| formula | space group | theory | predicted band gap [eV] |
|---|---|---|---|
| Mg5Fe3H20 | Cm | ML-HSE | 3.49 |
| K2CaYbSb2 | P-4m2 | ML-HSE | 1.83 |
| RbLuCdTe₃ | #63 | ML-HSE | 2.19 |
| Mg₄ScGaAl₂O₁₀ | #2 | ML-HSE | 5.80 |
| Sc₂Cr₇N₉ | #148 | ML-HSE | 2.45 |
| HgCd₂GaAs₄ | #4 | ML-HSE | 0.08 |
| C₁₀H₆CdN₁₀O₆ | #15 | ML-HSE | 3.60 |
| Hf₃Ta₂V₃Ga₂O₂₁ | #102 | ML-HSE | 2.56 |
| CuPdPt₂O₆ | #65 | ML-HSE | 1.93 |
| LiAgSiS3 | C2221 | ML-DD-r2SCANH with spin-orbit coupling | 4.04 |
| BaMg₂Zn₃Te₂S₁₂ | #142 | ML-HSE | 2.09 |
| BiRbO₂ | #166 | ML-HSE | 2.68 |
| Pb₂OBrF | #67 | ML-HSE | 3.34 |
| CdSiSb2 | Cm | ML-evGW0 | 0.57 |
| Ac₂ZnHf₃O₁₀ | #119 | ML-HSE | 4.93 |
| GaY₃N₄ | #8 | ML-HSE | 2.15 |
| LiCuGe₄Au₂S₈ | #15 | ML-GW (G₀W₀@r2SCAN) | 1.96 |
| ordered Rb₁.₅Li₀.₅PuSe₃ | #12 | ML-HSE | 1.27 |
| CdB₂Te₄ | #19 | ML-DD-r2SCANH with spin-orbit coupling | 1.88 |
| Al₂SiS | #112 | ML-HSE | 1.29 |
| In4CuHg2Mo15Se23 | I-42m | ML-GW (G₀W₀@HSE06) | 0.60 |
| Sr₂ZnSb₂ | #122 | ML-HSE | 0.74 |
| C₁₃H₉BrN₂O₂ | #2 | ML-HSE | 3.15 |
| BiPt₃O₆ | #12 | ML-HSE | 0.30 |